Within ML-r²SCAN, Mg2Ge3O8 (C2/m) is found to have a static dielectric constant of 9.1.